Rough figures, taken from calculations and perturbed at random

Within approximate HSE06, the complex formed by tin incorporated on the hafnium sublattice and a hafnium monovacancy in baddeleyite-type hafnium dioxide (remark: the host may rearrange around Sn_Hf–v_Hf(0); Sn_Hf–v_Hf can rearrange into a lower defect; the host may rearrange around v_Hf(0)) is found to have an association energy (neutral defects, > 0 is attractive) of -0.52 eV.